Compound	Space group	System	Theory	Defect formation enthalpy ΔH$_f$ [eV]
triclinic Mn$_3$In$_6$O$_8$	P$\bar{1}$	neutral indium vacancy ($\mathrm{V_{In}}$), In-rich	ML-r2SCAN meta-GGA	0.82